Neural-network predictions for possibly hypothetical materials (not calculations).

We ran ML-r2SCAN+rVV10 on Sc2Zr3P8O24F10(100) surface (space group P-1, #2) and found that its ionization energy is 8.36 eV.